Surrogate-model predictions

cubic Mo3Ge(110) on top of zinc-blende BeTe(110); ML-r2SCAN+rVV10 (remark: this method failed a lab check: work of separation); work of separation (WoS): 2.13 J/m^2
Im-3m Li(110) on I41/amd YSi2(103); ML-r2SCAN+rVV10; work of separation (WoS): 1.72 J/m^2
hexagonal Zr(0001) on top of monoclinic SrBi2O4(100); ML-r2SCAN+rVV10 (remark: this method failed a lab check: work of separation); work of separation (WoS): 2.17 J/m^2
hexagonal YGa2(10-11) on top of rock-salt LiF(100); ML-r2SCAN+rVV10 (remark: this method failed a lab check: work of separation); work of separation (WoS): 0.55 J/m^2
R32 Ni3S2(10-11) on F-43m BeTe(100); ML-r2SCAN+rVV10 (remark: this method failed a lab check: work of separation); work of separation (WoS): 1.29 J/m^2
fcc Co(100) on top of stannite Cu2CdGeTe4(001); ML-r2SCAN+rVV10 (remark: this method failed a lab check: work of separation); work of separation (WoS): 2.15 J/m^2
rock-salt KI(100) on top of cubic CdS(110); ML-r2SCAN+rVV10; work of separation (WoS): 0.26 J/m^2
K(110)/Sn-terminated 211 MAX-structured Zr2SnC(0001) interface; ML-r2SCAN+rVV10 (remark: this method has passed no lab check, and failed one on pairs that react); interfacial cleavage energy: 1.42 J/m^2
hexagonal NiSb(0001) on top of cubic ZnS(111)B; ML-r2SCAN+rVV10 (remark: this method failed a lab check: work of separation); work of separation (WoS): 2.36 J/m^2
rhombohedral HgIn(10-14) on top of tetragonal AcOCl(001); ML-r2SCAN+rVV10 (remark: this method failed a lab check: work of separation); work of separation (WoS): 0.31 J/m^2
Pd(111)/FeB-structured TiB(210) interface; ML-r2SCAN+rVV10 (remark: this method has passed no lab check, and failed one on pairs that react); interfacial cleavage energy: 4.84 J/m^2
fcc Ag(110) on top of CsCl-type ThTe(110); ML-r2SCAN+rVV10; work of separation (WoS): 1.63 J/m^2
P63/mmc Pt2Si3(0001) on I4/mmm VNi3(101); ML-r2SCAN+rVV10; work of separation (WoS): 4.25 J/m^2
Cd(0001)/MnP-structured PtSi(210) interface; ML-r2SCAN+rVV10 (remark: this method has passed no lab check, and failed one on pairs that react); interfacial cleavage energy: 1.55 J/m^2
Pb(001)/wurtzite-structured ZnO(10−10) interface; ML-r2SCAN+rVV10 (remark: this method failed a lab check: a work of adhesion's change between two substrates); interfacial cleavage energy: 0.74 J/m^2
Cmcm NbB(111) on Fm-3m Pt(111); ML-r2SCAN+rVV10; work of separation (WoS): 4.98 J/m^2